Surrogate-model predictions

Formula & Functional & Remark & W_sep [J m-2] \\
\hline
tetragonal V5Si3(100)/orthorhombic Ca2Ge(100) & ML-predicted r2SCAN+rVV10 & this method failed a lab check: work of separation & 2.12 \\
K(110) deposited on corundum-type Al2O3(01−12) & ML-predicted r2SCAN+rVV10 & this method failed a lab check: a work of adhesion's change between two substrates & 0.46 \\
tetragonal ZrS(001)/rhombohedral Y2C(0001) & ML-predicted r2SCAN+rVV10 & - & 1.91 \\
cubic Sr3SnO(100)/orthorhombic Ca2Si(011) & ML-predicted r2SCAN+rVV10 & this method failed a lab check: work of separation & 1.05 \\